Estimates for ideal, clean interfaces

ML-predicted r2SCAN+rVV10 predicts that Pm-3m CuAu3(111) on Pm-3m VTc(111) has a work of separation of 3.61 J/m².